Surrogate-model predictions

At the ML-predicted r2SCAN+rVV10 level, PdCoO$_{2}$(01$\bar{1}$2) deposited on HoTl(110) shows a separation work of 3 J/m^2. According to ML-predicted r2SCAN+rVV10, Ta(100) deposited on Pb$_{3}$O$_{4}$(100) (remark: this method failed a lab check: work of separation) has a separation work of 4.3 J/m^2. At the ML-predicted r2SCAN+rVV10 level, LaCuO$_{3}$(10$\bar{1}$4) deposited on Yb(110) shows a separation work of 5.3 J/m^2. According to ML-predicted r2SCAN+rVV10, ZrSiS(001) deposited on Pd(110) has a separation work of 2 J/m^2.